| compound | symmetry | system | theory | remark | result |
|---|---|---|---|---|---|
| MoP(10-10) [P-6m2] on a K2Se3(010) [Cmc21] substrate | - | - | ML-r2SCAN+rVV10 with HSE06 band edges | this method failed a lab check | n-type Schottky barrier 0.3 eV |
| lithium nitridoferrate(II) (Li4FeN2) | P-1, no. 2 | (011) face | ML-r²SCAN | - | ionization potential 2.3 eV |
| CaAg on a Si(111) substrate | - | - | ML-r²SCAN | - | interfacial energy σ 0.1 J/m² |
| melt-quenched amorphous CaBON (30.4 at.% Ca, 20.3 at.% B, 26.1 at.% O and 23.2 at.% N) | - | - | ML-r2SCAN+rVV10 | a learned potential made the glass | elastic modulus 64 GPa |
| Tl2GeSe2 | P21/m, no. 11 | - | ML-r2SCAN+rVV10 | - | formation energy -0.4 eV per atom |
| HfRuPdGa | I-4m2, no. 119 | - | ML-r²SCAN | - | formation energy -0.7 eV per atom |
| Mn2Pt9Cd | P4/mmm, no. 123 | - | ML-r²SCAN | - | predicted E_gap 0.0 eV |
| Mg20Zn7Mn8O35 | R-3, no. 148 | - | ML-r²SCAN | without LO-TO splitting | maximum zone-center phonon frequency (no LO-TO splitting) 625 1/cm |